Approximate values from a learned model for known or invented materials:

Ba2Bi3Ca2 (space group C2/m, monoclinic)
functional: ML-r²SCAN+rVV10
mean electron mass: 0.59 m_e

Li4MoO5 (space group C2/c)
functional: ML-r2SCAN meta-GGA
mean electron mass: 3.2 m_e

TlY(SeO4)2 (space group P-3m1)
functional: ML-r2SCAN meta-GGA
mean electron mass: 0.70 m_e

BaTi(VO4)2 (space group Pnma)
functional: ML-r2SCAN meta-GGA
mean electron mass: 2.25 m_e

Rb2Sn3Bi2Cl2O7 (space group Cm)
functional: ML-r2SCAN meta-GGA
mean electron mass: 0.61 m_e

C17H16N2O4S (space group P-1, triclinic)
functional: ML-r²SCAN+rVV10
mean electron mass: 8.3 m_e

NH4N5 (space group R-3m)
functional: ML-r²SCAN+rVV10
mean electron mass: 2.62 m_e

Ga2O7Si2 (space group C2/c, monoclinic)
functional: ML-r²SCAN+rVV10
mean electron mass: 0.42 m_e

LaO6PPt (space group P312, trigonal)
functional: ML-r2SCAN meta-GGA
mean electron mass: 2.12 m_e

CuH5Na2 (space group P4/mmm, tetragonal)
functional: ML-r2SCAN meta-GGA
mean electron mass: 0.43 m_e

C12H13CsO9 (space group P-1, triclinic)
functional: ML-r²SCAN+rVV10
mean electron mass: 9.0 m_e

Li2Te (dilithium telluride) (space group P63/mmc, hexagonal)
functional: ML-r²SCAN+rVV10
mean electron mass: 0.41 m_e

C11H10TlCl4N (space group P-1, triclinic)
functional: ML-r²SCAN+rVV10
mean electron mass: 2.63 m_e

TcCO4N3H6 (space group P-1, triclinic)
functional: ML-r²SCAN+rVV10
mean electron mass: 10.8 m_e

CuGaO(AsO4) (space group Pnma)
functional: ML-r²SCAN+U
mean electron mass: 8.9 m_e

Mg2Cu4SiPbS8 (space group Pc)
functional: ML-r2SCAN meta-GGA
mean electron mass: 0.47 m_e

B6N6H10 (space group C2/c)
functional: ML-r²SCAN+rVV10
mean electron mass: 2.07 m_e

O7TiV2 (space group C2/c, monoclinic)
functional: ML-r²SCAN+rVV10
mean electron mass: 1.28 m_e

IrP3O9 (space group P-1)
functional: ML-r2SCAN meta-GGA
mean electron mass: 3.6 m_e

Co14FeO16Sr (space group Pmmm, orthorhombic)
functional: ML-r²SCAN+U
mean electron mass: 1.32 m_e

Ag2PSbSe4 (space group I-4, tetragonal)
functional: ML-r²SCAN+rVV10
mean electron mass: 0.48 m_e

AlBi2K3 (space group Ibam, orthorhombic)
functional: ML-r²SCAN+rVV10
mean electron mass: 0.123 m_e

BiIrO6Sr2 (space group P-1, triclinic)
functional: ML-r2SCAN meta-GGA
mean electron mass: 2.30 m_e

HgV2O6 (mercury(II) metavanadate) (space group C2/c, monoclinic)
functional: ML-r2SCAN meta-GGA
mean electron mass: 2.49 m_e